ML-HSE06 hybrid DFT predicts that K3SmAs7P5 (space group P3m1) has a high-frequency relative permittivity of 6.77.

ML-r2SCAN meta-GGA predicts that tetragonal K(IF$_{5}$)$_{2}$(HF$_{2}$) (space group I4/mcm, #140) has a high-frequency relative permittivity of 2.17.

ML-r2SCAN meta-GGA gives La4In2FeSbO13 (space group P-1) a high-frequency relative permittivity of 4.74.

ML-r2SCAN and HSE06 gives cubic Sr$_{2}$ErRuO$_{6}$ (space group Fm-3m, #225) a high-frequency relative permittivity of 4.86.